{"formula": "CsRbNaPO4", "sg": "P213", "xc": "ML-HSE06", "predicted bandgap energy [eV]": 5.88}
{"formula": "Al2MoO5", "sg": "#12", "case": "migration of the O vacancy, ion charge: -2, path: the easiest", "xc": "ML-HSE06 on a learned potential's paths", "diffusion barrier [eV]": 0.95}
{"formula": "Ag2Sn2Hg2As3P4", "sg": "#2", "xc": "ML-r2SCAN+rVV10", "electron effective mass [m_e]": 0.261}
{"formula": "Pa3V2Cu3Ge4C", "sg": "#12", "case": "paired C-on-Ge and Ge-on-C antisites, charge: 0", "xc": "ML-r²SCAN", "antisite pair formation energy (nearby sites) [eV]": 3.02}
{"formula": "film of Te2O5(001) [P21] on Sb2S3(100) [Pnma]", "xc": "ML-r2SCAN+rVV10", "remark": "this method failed a lab check", "work of separation W_sep [J/m²]": 0.37}
{"formula": "Hf3SnSi", "sg": "#63", "case": "(011) surface", "xc": "ML-r²SCAN", "γ_surf [J/m²]": 1.81}
{"formula": "Cs2K3Be3Si7As13", "sg": "P-1", "xc": "ML-r²SCAN", "effective mass (holes) [m_e]": 1.02}
{"formula": "BaTiNi2Pd4O12", "sg": "#9", "case": "migration of the Pd vacancy, ion charge: 2, path: the easiest", "xc": "ML-r2SCAN on a learned potential's paths", "diffusion barrier [eV]": 1.80}
{"formula": "InGaAs2", "sg": "#115", "case": "Si_Ga", "xc": "ML-DD-RSH-CAM", "remark": "further charges may be stable", "(+/0) charge transition level above the VBM [eV]": 0.80}
{"formula": "amorphous SiO2/HfO2 with a mixed-oxide dipole layer (75% Ra, 25% Mg)", "xc": "ML-r²SCAN", "remark": "a learned potential made the glass; this method failed a lab check; the HfO2 is largely crystalline", "threshold voltage shift [V]": -0.997}
{"formula": "Pt5ZnP", "sg": "#123", "case": "(101) surface", "xc": "ML-r²SCAN", "γ_surf [J/m²]": 1.77}
{"formula": "NbB(010) [Cmcm] contact on SnF4(001) [I4/mmm]", "xc": "ML-r2SCAN+rVV10 with HSE06 band edges", "remark": "this method failed a lab check", "Schottky barrier Φ_n [eV]": -0.01}
{"formula": "AlZr on an amorphous ZrO2 substrate, with 7 interfacial O atoms per nm²", "xc": "ML-r²SCAN", "remark": "a learned potential made the glass", "unrelaxed work of adhesion [J/m²]": 3.11}
{"formula": "interface of In0.25Ga0.75As0.75Sb0.25 with Zn0.5Mg0.5Se0.5Te0.5 grown on In0.8125Al0.1875As(001)", "xc": "ML-HSE06 + spin-orbit coupling", "remark": "this method failed a lab check", "conduction band offset of the second layer with respect to the first layer [eV]": 1.00}
{"formula": "NaTl2In6I4Br5", "sg": "#47", "xc": "ML-r2SCAN+rVV10", "heat of formation [eV atom⁻¹]": -0.74}
{"formula": "Na5Pr4Si4O16H", "sg": "#82", "case": "O_H, in the growth that favours it most", "xc": "ML-r2SCAN with HSE06 band edges", "remark": "further charges may be stable", "defect formation energy at mid-gap [eV]": 0.36}